Crystal	Symmetry	Functional	Remark	Predicted E$_{gap}$ [eV]
C$_{6}$H$_{11}$BrO$_{2}$	P2$_{1}$/c	ML-HSE	-	6.21
BaCdSiSe$_{4}$	F$\bar{4}$3m	ML-HSE	-	2.53
Am2S2Br	C2/m	ML-HSE	-	0.00
BaScFe4Cl8F8	C2/m	ML-HSE	-	0.56
NaMnVF$_{7}$	Cc	ML-HSE	-	2.95
Mg$_{4}$MnTe$_{5}$	I$\bar{4}$	ML-GW (G₀W₀@r²SCAN)	-	3.71
K$_{6}$Si$_{2}$OTe$_{6}$	P2$_{1}$/c	ML-HSE	-	2.71
Cu$_{2}$FeS$_{3}$	Imm2	ML-HSE	-	0.00
TaSbO$_{4}$	Pmma	ML-HSE	-	3.39
Mg2TiNi4Sb4	P-1	ML-HSE06 with spin-orbit coupling	-	0.00
Th$_{15}$V$_{2}$W$_{31}$O$_{128}$	R3	ML-HSE	-	3.74
Rb$_{3}$LiBr$_{4}$	C2/m	ML-HSE	-	5.33
ScIn$_{2}$BiSe$_{5}$	R3m	ML-HSE	-	0.63
NaNd$_{5}$Se$_{8}$	I$\bar{4}$	ML-HSE	4f levels left out	2.29
Be$_{3}$Fe$_{2}$Si$_{3}$O$_{12}$	Ia$\bar{3}$d	ML-HSE	-	3.94
Cs$_{4}$Hg$_{3}$ZnIn$_{2}$Al$_{2}$Te$_{12}$	C2/c	ML-HSE	-	1.92